Co2Si2Se6 in Pc; ML-r2SCAN+rVV10 shifted to the HSE06 gap; estimated optical absorption onset relative to Eg 0.163 eV
C11Na21NO7 in #4; ML-r2SCAN+rVV10 shifted to the HSE06 gap; estimated optical absorption onset relative to Eg 0.192 eV
W2MgBaO8 in #119; ML-r2SCAN shifted to the HSE06 gap; estimated optical absorption onset relative to Eg 0.197 eV
Zn2BaCs2Se4 in #12; ML-r2SCAN+rVV10 shifted to the HSE06 gap; estimated optical absorption onset relative to Eg 0.212 eV
NiZnTe3O8 in #5; ML-r2SCAN+U shifted to the HSE06 gap; estimated optical absorption onset relative to Eg 0.103 eV
NpLaBa2S6 in #82; ML-r2SCAN+rVV10 shifted to the HSE06 gap; estimated optical absorption onset relative to Eg 0.115 eV
Mn13Ge2I24 in #2; ML-r2SCAN+U+rVV10 shifted to the HSE06 gap; estimated optical absorption onset relative to Eg 0.378 eV
C10H10I8As2Sn in #2; ML-r2SCAN+rVV10 shifted to the HSE06 gap; estimated optical absorption onset relative to Eg 0.116 eV
Na2PtI4 in P4/mmm; ML-r2SCAN+rVV10 shifted to the HSE06 gap; estimated optical absorption onset relative to Eg 1.349 eV
ScLa3Se6 in #148; ML-r2SCAN+rVV10 shifted to the HSE06 gap; estimated optical absorption onset relative to Eg 0.095 eV
Zn16S15 in I-43m; ML-r2SCAN shifted to the HSE06 gap; estimated optical absorption onset relative to Eg 0.070 eV
GaCsTe2 in #12; ML-r2SCAN+rVV10 shifted to the HSE06 gap; estimated optical absorption onset relative to Eg 0.502 eV
GaCuCOCl4 in #2; ML-r2SCAN shifted to the HSE06 gap; estimated optical absorption onset relative to Eg 0.062 eV
Y4O5 in #5; ML-r2SCAN shifted to the HSE06 gap; estimated optical absorption onset relative to Eg 0.247 eV
Hf8Gd8O27 in #115; ML-r2SCAN shifted to the HSE06 gap; estimated optical absorption onset relative to Eg 0.229 eV
V2CuS2O10 in #2; ML-r2SCAN shifted to the HSE06 gap; estimated optical absorption onset relative to Eg 0.069 eV